compound & space group & system & functional & remark & result \\
\hline
AgCuCo$_{2}$Cr$_{8}$Te$_{16}$ & #160 & - & ML-DFT (r2SCAN) & - & mean atomic volume 25.6 A^3/atom \\
Cs2Al3AgI6F6 & R-3m & at 300 K & ML-DFT (r2SCAN) & - & percentage contribution of four-phonon processes to the scattering of heat-carrying phonons 24.8 \\
Pd$_{2}$Cu$_{2}$GaZr$_{2}$ & #123 & - & ML-DFT (r2SCAN) & - & imaginary part of the dielectric constant due to interband transitions at 0.5 eV 50 \\
Na3In(HPO4)(PO4)(OH) & C2/m & - & ML-DFT (r2SCAN) & - & cohesive energy of the solid 4.68 eV/atom \\
IrRbFr$_{2}$F$_{6}$ & #2 & - & ML-r2SCAN+U & - & energy distance to the next-lowest conduction band with the same spin orientation 0.10 eV \\
Fe(110) on N-ended TaN(0001) (tungsten carbide structure) & - & - & ML-r2SCAN+rVV10 & this method failed a lab check & metal–substrate work of adhesion W$_{a}$ (not exceeding 2σ_metal) 4.93 J/m2 \\
Ca$_{2}$AsFeO$_{6}$(40$\bar{3}$) slab & #12 & from the bulk band edges & ML-hybrid DFT (HSE06) & - & electron affinity χ 3.44 eV \\
AgNiSb$_{4}$ & #14 & - & ML-DFT (r2SCAN) & - & imaginary part of the dielectric constant due to interband transitions at 3 eV 17.1 \\